Output of a DFT surrogate for materials that may not exist:

According to ML-r²SCAN, Ca2Sn(OH)8 (P2_1/c, no. 14) has an optical dielectric constant of 2.8.

According to ML-r²SCAN+rVV10, huntite-type YSc3(BO3)4 has an elastic shear modulus of 52 GPa.

According to ML-r²SCAN, phenakite-type lithium zinc phosphate has an optical dielectric constant of 2.6.

At the ML-r²SCAN level, Pm2ZnGe2 (P4/mbm) shows a ΔE_f of -0.8 eV/atom.

According to ML-r²SCAN, Zr4Pa21P3Se21 (P-6m2, no. 187) has a free-carrier plasma frequency of 1.6 eV.

At the ML-r²SCAN level, La15Ta3Zn4Sn8 (P21/m) shows a free-carrier plasma frequency of 1.2 eV.

According to ML-r²SCAN+rVV10, B12H14Ga8S2 (C2/c, no. 15) has a ΔE_f of -0.1 eV/atom.

At the ML-r²SCAN+U and HSE06 level, MnAuO4 (P21/c) shows an optical dielectric constant of 7.5.

At the ML-r²SCAN level, Ni2IrTe4 (C2/m, no. 12) shows an elastic shear modulus of 39 GPa.

According to ML-r²SCAN, crystalline MoScN2 on amorphous HfO2 with 4.5 O/nm² between them (remark: a learned potential made the glass) has a work of separation W_sep without relaxation of 4.4 J m⁻².

According to ML-r²SCAN, the Cu5Sb (001) surface (C2/m, no. 12) has a ΔE_H* (r2SCAN) of 0.1 eV.

At the ML-r²SCAN level, the Mo5InN2 (010) surface (Immm, no. 71) shows a workfunction of 4.1 eV.